Machine-learning estimates, not calculations

Crystal & Theory & Remark & Work of separation [J/m²] \\
\hline
Cr$_2$AlC (0001) covered by monoclinic MoO$_2$ (10-1) & estimated r²SCAN+rVV10 & - & 3.6 \\
RbLaO$_2$ (0001) covered by Li$_2$Se (111) & estimated r²SCAN+rVV10 & - & 0.3 \\
ZnAl$_2$S$_4$ (100) covered by VNi$_3$ (001) & estimated r²SCAN+rVV10 & this method failed a lab check: work of separation & 2.5 \\
I4/mmm NbGa3(101) on Cmcm ZrGe2(010) & estimated r²SCAN+rVV10 & - & 2.8 \\
cubic NbN (100) covered by YP (100) & estimated r²SCAN+rVV10 & - & 1.3 \\
P41212 MgAs4(100) on Pca21 CoAsS(010) & estimated r²SCAN+rVV10 & - & 0.4 \\
InSe (0001) [P-6m2] covered by NiSb (0001) & estimated r²SCAN+rVV10 & this method failed a lab check: work of separation & 1.6 \\
Ba$_2$ZnSb$_2$ (110) covered by Au (110) & estimated r²SCAN+rVV10 & this method failed a lab check: work of separation & 1.5 \\
NdB$_6$ (111) covered by AlTi$_4$N$_3$ (0001) & estimated r²SCAN+rVV10 & - & 4 \\
Sr(111) on Al2O3(01−12) (corundum structure) & estimated r²SCAN+rVV10 & this method failed a lab check: a work of adhesion's change between two substrates & 1 \\
Li$_2$Te (111) covered by LaCu$_2$ (10-11) & estimated r²SCAN+rVV10 & this method failed a lab check: work of separation & 0.8 \\
Ni (001)/PbO (001) (litharge type) interface & estimated r²SCAN+rVV10 & this method failed a lab check: a work of adhesion's change between two substrates & 1.2 \\
Be (0001)/Hf-terminated HfB$_2$ (0001) (aluminium diboride type) interface & estimated r²SCAN+rVV10 & this method has passed no lab check, and failed one on pairs that react & 4.2 \\
LaMg (110) covered by CuAu (001) & estimated r²SCAN+rVV10 & - & 2.6 \\
Al(001) on Sb2O3(100) (valentinite structure) & estimated r²SCAN+rVV10 & this method failed a lab check: a work of adhesion's change between two substrates & 0.3 \\
Fm-3m Cu(111) on I4/mmm Ba4As2O(101) & estimated r²SCAN+rVV10 & this method failed a lab check: work of separation & 1.2 \\
Tm (10-10) covered by Nb$_5$Ge$_3$ (211) & estimated r²SCAN+rVV10 & - & 3.2 \\
P6/mmm TiB2(10-12) on Fm-3m Fe3Al(110) & estimated r²SCAN+rVV10 & - & 4.7 \\
ThO$_2$ (111) covered by CuAu (001) & estimated r²SCAN+rVV10 & this method failed a lab check: work of separation & 1.3 \\
ferroelectric orthorhombic ZrO$_2$ (100) covered by MgAu (100) & estimated r²SCAN+rVV10 & this method failed a lab check: work of separation & 1.5 \\
TiAl(101) on C(001) (diamond structure) & estimated r²SCAN+rVV10 & this method failed its lab check & 3.9 \\
BaNiF$_6$ (11-20) covered by RuB$_2$ (100) & estimated r²SCAN+rVV10 & this method failed a lab check: work of separation & 2.3 \\
PtAl (100) covered by NiAl (110) & estimated r²SCAN+rVV10 & - & 2.9 \\
P63/mmc Co(10-10) on I4/mcm Co2B(101) & estimated r²SCAN+rVV10 & - & 4.2 \\